Estimated by a model fitted to DFT

formula  functional  ideal work of separation [J/m^2]
Li(110) (Im-3m)/Nb₃Si(100) (P4₂/n) interface  surrogate r²SCAN+rVV10  1.91